Surrogate-model predictions

When IrSi(010) (Pnma) on an YSi2(10-11) (P6/mmm) substrate is calculated with ML-r2SCAN+rVV10, the work of separation is 2.8 J m⁻².

We ran ML-r2SCAN+rVV10 on LaS(100) (Fm-3m) on a Ta(100) (Im-3m) substrate and found that its work of separation is 1.9 J m⁻².